Estimates, from a fitted model

Columns: ML-estimated fundamental gap [eV]; ML-estimated thermal conductivity [W/(m K)]; ML-estimated static relative permittivity
Mg0.2Mn0.8AgN = 1.01, 2.16, 16.3
Nb7Fe4O22 = 1.66, 2.53, 25.4
CaHGaC = 1.71, 6.8, 15.6
ZnInAlS4 = 3.46, 2.57, 8.9
SnH5CI1.81Br1.19N2 = 1.83, 1.06, 7.1
Li0.95Cs0.05I = 5.97, 0.85, 13.5
K4Hf3S0.02Se13.98 = 1.95, 1.04, 12.0
AlTa4Se8 = 0.19, 1.73, 14.3
BiPtI7 = 1.09, 0.56, 9.0
ZnHO2 = 3.86, 6.0, 7.6
Rb2Te2I3Br3 = 1.60, 0.350, 11.3
Ca4FeF10 = 5.11, 2.61, 7.8
Ba3SmTa3O12 = 4.24, 1.23, 31.2
Lu2ZnS4 = 2.75, 3.17, 11.7
K0.6Rb0.4Ti2BiO6 = 3.28, 1.60, 128
BaMnSe2O6 = 3.82, 1.47, 9.9
Ca0.5Ba0.5Al2H8 (P-3m1) = 4.27, 3.79, 9.7
Na2MoO3 = 1.51, 5.3, 10.4
EuS0.99Te0.01 = 1.73, 3.27, 12.6
Pr0.1Nd0.9TaFeAgO6 = 2.01, 1.92, 37.3
CdH6Ge4Se4O2 (C2/c) = 2.41, 1.26, 8.2
RbLa2TaO6 = 4.61, 1.66, 24.0
Ca4TiAs4 = 0.98, 1.86, 15.3
Ga2.4In0.6SbP2 = 1.47, 6.0, 13.6
K6BeN12O20F4 = 3.48, 1.23, 4.75
Y2La(PO4)3 = 8.09, 4.48, 9.7
NaYb(PSe3)2 = 1.33, 1.15, 11.7
Ga1.79Fe1.21O4 (Fd-3m) = 2.49, 5.7, 12.0
BiOBr0.4I0.6 = 1.83, 0.89, 38.9
Ga0.3P0.7 = 1.32, 5.8, 15.2
Ca3AlSb3 = 0.92, 1.52, 17.5
Na4Te6HgGe2 = 1.12, 0.423, 13.9